Provenance: each value below was estimated by a machine-learned model emulating the named method, and none was calculated or measured. Some random noise has been added.

For the association energy for neutral pair from neutral constituents (isolated defects minus complex) for a Cr_Mg-Nᵢ pair in magnesium oxide, the estimated HSE06 value is 5.12 eV.
Within estimated HSE06, the Eb (energy released on pairing) for neutral defects for Au on C's site next to interstitial Li in C (Fd-3m) comes to 2.98 eV.
In the estimated HSE06 description of interstitial C next to interstitial Ti in ZnTe (F-43m), the pairing energy (neutral pair from neutral constituents, positive if bound) is 3.9 eV.
If estimated HSE06 is used for the (C_O–Sc_La) defect complex in A-lanthanum(III) oxide, the resulting association energy (neutral pair from neutral constituents, positive if bound) is 0.13 eV.
Based on estimated HSE06, the pair binding energy for neutral pair from neutral constituents (isolated defects minus complex) for the complex formed by a C interstitial and a P-for-C substitution in 4H-silicon carbide (P6₃mc) is estimated at 1.4 eV.
If you need the pairing energy (positive means attraction) for neutral pair from neutral constituents for an interstitial niobium atom paired with an interstitial boron atom in wurtzite BeO, estimated HSE06 gives 2.2 eV.
